Machine-learning estimates, not calculations

1. Cmcm Hf3AlN(001) on R-3m RbNdSe2(10-14): ML-predicted r2SCAN+rVV10 (remark: this method failed a lab check: work of separation) W<sub>sep</sub> 1.2 J m⁻²
2. I4/mmm TiAl3(001) on I-4 Cu2ZnSnS4(100): ML-predicted r2SCAN+rVV10 (remark: this method failed a lab check: work of separation) W<sub>sep</sub> 2.26 J m⁻²
3. tetragonal AlInAs<sub>2</sub> (100) [zincblende (110)] with a monoclinic Nb<sub>6</sub>C<sub>5</sub> (11-1) overlayer: ML-predicted r2SCAN+rVV10 (remark: this method failed a lab check: work of separation) W<sub>sep</sub> 1.99 J m⁻²
4. P-4m2 Ga2AsP(100) [zincblende (110)] on Fm-3m CaF2(110): ML-predicted r2SCAN+rVV10 W<sub>sep</sub> 0.87 J m⁻²
5. Pnma Co2Si(001) on Pca21 HfO2(110): ML-predicted r2SCAN+rVV10 (remark: this method failed a lab check: work of separation) W<sub>sep</sub> 2.38 J m⁻²
6. Cu(110) on Rb₂PtCl₆(110): ML-predicted r2SCAN+rVV10 (remark: this method failed a lab check: work of separation) W<sub>sep</sub> 0.66 J m⁻²
7. orthorhombic Ru<sub>2</sub>Si (001) with a hexagonal Hf<sub>5</sub>Si<sub>3</sub> (10-10) overlayer: ML-predicted r2SCAN+rVV10 W<sub>sep</sub> 4.71 J m⁻²
8. hexagonal Ta<sub>2</sub>AlC (0001) with a tetragonal MoSi<sub>2</sub> (001) overlayer: ML-predicted r2SCAN+rVV10 W<sub>sep</sub> 4.85 J m⁻²